| Formula | Space group | System | Functional | Remark | Midgap formation energy [eV] |
|---|---|---|---|---|---|
| CdBe2S3 | Cc | Cd antisite on the Be site, under the most favorable growth conditions for the defect | ML-r2SCAN with HSE06 band edges | further charges may be stable | 0.4 |